Surrogate-model predictions

crystal  theory  remark  result
rhombohedral Ni3S2(10-11)/cubic CsPbBr3(110)  estimated r²SCAN+rVV10  this method failed a lab check: work of separation  work per unit area to separate the interface into two free surfaces 0.38 J m-2
tetragonal CoSn2(110)/hexagonal BeO(10-10)  estimated r²SCAN+rVV10  this method failed a lab check: work of separation  work per unit area to separate the interface into two free surfaces 0.76 J m-2
Fd-3m Ge(111) on P4mm PbTiO3(100)  estimated r²SCAN+rVV10  -  work per unit area to separate the interface into two free surfaces 0.93 J m-2
Pt3Sn(111) deposited on Ta-terminated TaN(10−12) (tungsten carbide structure)  estimated r²SCAN+rVV10  this method has passed no lab check, and failed one on pairs that react  reversible work per unit area to separate the interface into two free surfaces 4.46 J m-2
Pnma Co2Si(100) on Pm-3m Ca3BiN(110)  estimated r²SCAN+rVV10  this method failed a lab check: work of separation  work per unit area to separate the interface into two free surfaces 1.77 J m-2
hexagonal NiAs(10-10)/cubic PdAs2(110)  estimated r²SCAN+rVV10  -  work per unit area to separate the interface into two free surfaces 1.56 J m-2
cubic MgAg(100)/hexagonal Tb(10-11)  estimated r²SCAN+rVV10  -  work per unit area to separate the interface into two free surfaces 2.33 J m-2
Fm-3m HoTe(100) on Pnma SrRuO3(010)  estimated r²SCAN+rVV10  -  work per unit area to separate the interface into two free surfaces 3.39 J m-2
hexagonal La(0001)/tetragonal RuO2(110)  estimated r²SCAN+rVV10  -  work per unit area to separate the interface into two free surfaces 4.78 J m-2
tetragonal Cr5B3(112)/tetragonal FeNi(001)  estimated r²SCAN+rVV10  -  work per unit area to separate the interface into two free surfaces 5.33 J m-2
P-6m2 ZrTe(11-20) on I-42m Ag2ZnSnS4(001)  estimated r²SCAN+rVV10  this method failed a lab check: work of separation  work per unit area to separate the interface into two free surfaces 1.34 J m-2
Pnma MoGe2(001) on Fm-3m Xe(100)  estimated r²SCAN+rVV10  this method failed a lab check: work of separation  work per unit area to separate the interface into two free surfaces 0.23 J m-2
hexagonal Cr2AlC(0001)/monoclinic HfO2(10-1)  estimated r²SCAN+rVV10  this method failed a lab check: work of separation  work per unit area to separate the interface into two free surfaces 2.01 J m-2
orthorhombic Bi2TeO6(110)/orthorhombic GdAlO3(110)  estimated r²SCAN+rVV10  -  work per unit area to separate the interface into two free surfaces 2.87 J m-2
P63/mmc Ti(10-11) on P4/nmm ZrSiSe(001)  estimated r²SCAN+rVV10  -  work per unit area to separate the interface into two free surfaces 2.47 J m-2
cubic LaBi(100)/cubic ThTe(100)  estimated r²SCAN+rVV10  -  work per unit area to separate the interface into two free surfaces 1.63 J m-2
RuAl(110) deposited on Si-terminated Mo3Si(110) (A15 structure)  estimated r²SCAN+rVV10  this method has passed no lab check, and failed one on pairs that react  reversible work per unit area to separate the interface into two free surfaces 4.17 J m-2
cubic SrPd2(111)/trigonal SrZn2P2(0001)  estimated r²SCAN+rVV10  this method failed a lab check: work of separation  work per unit area to separate the interface into two free surfaces 1.55 J m-2
Fm-3m Ca(110) on F-43m TmNiSb(110)  estimated r²SCAN+rVV10  this method failed a lab check: work of separation  work per unit area to separate the interface into two free surfaces 1.72 J m-2
hexagonal Cr2AlC(0001)/tetragonal ZrO2(100)  estimated r²SCAN+rVV10  this method failed a lab check: work of separation  work per unit area to separate the interface into two free surfaces 1.91 J m-2
orthorhombic LaInO3(110)/monoclinic AlGa3N4(010) [wurtzite (11-20)]  estimated r²SCAN+rVV10  -  work per unit area to separate the interface into two free surfaces 2.27 J m-2
P-43m Cu3TaSe4(110) on R-3c InF3(01-12)  estimated r²SCAN+rVV10  -  work per unit area to separate the interface into two free surfaces 0.57 J m-2
monoclinic MoTe2(001)/cubic Bi2Ru2O7(111)  estimated r²SCAN+rVV10  -  work per unit area to separate the interface into two free surfaces 0.98 J m-2
cubic PtAl(110)/tetragonal NbTe4(110)  estimated r²SCAN+rVV10  -  work per unit area to separate the interface into two free surfaces 1.38 J m-2